Se on the Si site (Se_Si) in SiSe₂ (P2₁/c, monoclinic) was studied in ML-HSE06 (remark: further charges may be stable), where its charge-state transition level (1+/0) referenced to the VBM equals 0.73 eV.
Te on the Be site (Te_Be) in MgBe₃Te₄ (I4̄2m, tetragonal) was studied in ML-HSE06 (remark: further charges may be stable), where its charge-state transition level (1+/0) referenced to the VBM equals 0.66 eV.
Bi vacancy in CaMg5Bi4 (P-3m1) was studied in ML-DD-RSH-CAM (remark: further charges may be stable), where its charge-state transition level (1+/0) referenced to the VBM equals 0.51 eV.
Within ML-r2SCAN with HSE06 band edges, a substitutional Cl impurity at the O site (Cl_O) in C₆H₆BrCuNO₄ (P2₁/c, monoclinic) (remark: further charges may be stable) is found to have a charge-state transition level (1+/0) referenced to the VBM of 1.91 eV.
A substitutional Sr impurity at the K site (Sr_K) in rippite (KNbSi₂O₇) was studied in ML-HSE06 (remark: further charges may be stable), where its charge-state transition level (1+/0) referenced to the VBM equals 4.34 eV.
S on Se's site in Ru3SeS5 (P21) was studied in ML-r2SCAN+rVV10 with HSE06 band edges (remark: further charges may be stable), where its charge-state transition level (1+/0) referenced to the VBM equals 0.29 eV.
Within ML-DD-RSH-CAM, a missing N atom (V_N) in RaSi₇N₁₀ (Pc, monoclinic) (remark: further charges may be stable) is found to have a charge-state transition level (1+/0) referenced to the VBM of 3.82 eV.
Within ML-r2SCAN with HSE06 band edges, a substitutional Mg impurity at the La site (Mg_La) in La₂ZnPtO₆ (P2₁/c, monoclinic) (remark: further charges may be stable) is found to have a charge-state transition level (1+/0) referenced to the VBM of 0.39 eV.
Within ML-HSE06, a substitutional Er impurity at the Al site (Er_Al) in CdAl₂Te₄ (I4̄, tetragonal) (remark: further charges may be stable; 4f levels left out) is found to have a charge-state transition level (1+/0) referenced to the VBM of 0.09 eV.
Within ML-HSE06, a substitutional Li impurity at the Sr site (Li_Sr) in Sr₃WO₆ (R3̄, rhombohedral) (remark: further charges may be stable) is found to have a charge-state transition level (1+/0) referenced to the VBM of 0.95 eV.
Within ML-HSE06, H in an interstitial position (Hᵢ) in PdAlCr₄S₈ (I4̄m2, tetragonal) (remark: further charges may be stable) is found to have a charge-state transition level (1+/0) referenced to the VBM of 1.16 eV.
Within ML-HSE06, the In self-interstitial (Inᵢ) in CaIn₂S₄ (Cccm, orthorhombic) (remark: further charges may be stable) is found to have a charge-state transition level (1+/0) referenced to the VBM of 3.06 eV.